Machine-learning estimates, not calculations

surrogate r2SCAN+rVV10 predicts that cubic Cu(100) on a cubic PbS(110) substrate (remark: this method failed a lab check: work of separation) has an interface separation energy of 1.37 J/m². surrogate r2SCAN+rVV10 predicts that Fd-3m LuIr2(111) on P-3m1 BaMg2As2(0001) (remark: this method failed a lab check: work of separation) has an interface separation energy of 1.96 J/m². surrogate r2SCAN+rVV10 gives cubic LaRu$_{2}$(111) on a cubic HfO$_{2}$(111) substrate (remark: this method failed a lab check: work of separation) an interface separation energy of 1.38 J/m². surrogate r2SCAN+rVV10 gives orthorhombic TaB(111) on a cubic LiF(100) substrate (remark: this method failed a lab check: work of separation) an interface separation energy of 0.71 J/m². surrogate r2SCAN+rVV10 predicts that orthorhombic BaPd(111) on a hexagonal Co(0001) substrate has an interface separation energy of 2.06 J/m². surrogate r2SCAN+rVV10 gives P-6m2 LiPd(10-10) on I4/mmm In(110) an interface separation energy of 2.71 J/m². surrogate r2SCAN+rVV10 predicts that Pm-3n Mo3Ge(110) on I-42d SiO2(110) (remark: this method failed a lab check: work of separation) has an interface separation energy of 2.27 J/m². surrogate r2SCAN+rVV10 predicts that cubic BaNbO$_{3}$(100) on a cubic AlAs(100) substrate (remark: this method failed a lab check: work of separation) has an interface separation energy of 1.9 J/m².